Estimates, from a fitted model

Table. ML-estimated formation enthalpy [eV/atom].
TaYLi$_{2}$O$_{5}$: -3.1
BMo$_{3}$: -0.26
ZnYK$_{3}$Rb$_{3}$H$_{11}$: -0.38
In$_{4}$La$_{5}$: -0.56
EuSc10Al6: -0.43
GdClMoO$_{4}$: -2.6
Sm$_{0.61}$Hf$_{0.39}$Zn$_{2}$: -0.41
La$_{5}$Se$_{3}$: -1.6
Ba2Ce2O11S2: -2.9
MgRu$_{5}$O: -0.33
Cd₃AsBr₃: -0.75
Rh$_{3}$Ho: -0.56
TlHO: -0.77
Co3S3Bi: -0.43
Ba$_{3}$P: -0.69
S$_{10}$O$_{29}$: -1.2
Ag$_{14}$Te$_{3}$O$_{16}$: -0.53
KVO2F2 [Pca21]: -2.7
NiCo$_{2}$SeS$_{2}$: -0.45
Pd$_{3}$Sb$_{2}$: -0.52
Mg$_{2}$Ag: -0.14
AgLaO$_{2}$: -2.4
SbTeBr: -0.33
Cs$_{2}$Se: -1.3
CuRb$_{2}$F$_{4}$ [R$\bar{3}$]: -2.6
P$_{11}$Zr: -0.31
CdN$_{2}$: 0.29
IO$_{2}$Rb [Pnma]: -1.1
Sc$_{0.85}$Hf$_{0.15}$: -0.11
Ca$_{13}$GaN$_{13}$Nb$_{2}$: -1.2
MnGa$_{2}$CdO$_{5}$: -2.0
Hg2O: -0.30